Estimates from a network trained on simulations for possibly hypothetical materials (not first-principles results)

Compound & Method & Work of separation without relaxation [J m⁻²] \\
\hline
antimony(0001)–single-layer molybdenum ditelluride interface & ML-r2SCAN+rVV10 & 0.27 \\
molybdenum disilicide (110)–single-layer hafnium diselenide interface & ML-r2SCAN+rVV10 & 0.74 \\
hafnium(0001)–single-layer molybdenum ditelluride interface & ML-r2SCAN+rVV10 & 1.57 \\
silver(110)–single-layer molybdenum diselenide interface & ML-r2SCAN+rVV10 & 0.77 \\